Estimated by a model fitted to DFT

formula	functional	remark	work of separation [J/m²]
I4/mmm Ba2ZnN2(110) on Immm Sr2PdO3(001)	surrogate r²SCAN+rVV10	-	0.69
SiO2(001) (I-42d) grown on Zr3GeO8(001)	surrogate r²SCAN+rVV10	-	2.72
cubic GeTe(110) grown on ThCl4(001)	surrogate r²SCAN+rVV10	-	0.24
Ir(110) grown on ScAl3(110)	surrogate r²SCAN+rVV10	-	5.25
ScPd3(100) grown on CuCl(110)	surrogate r²SCAN+rVV10	this method failed a lab check: work of separation	1.75
P-62m Pt2Ge(10-10) on P63/mmc Mg(10-10)	surrogate r²SCAN+rVV10	-	2.94
Pd2B(101) grown on Ti3AlC(111)	surrogate r²SCAN+rVV10	-	4.32
Ir(111) grown on Ag(111)	surrogate r²SCAN+rVV10	-	3.24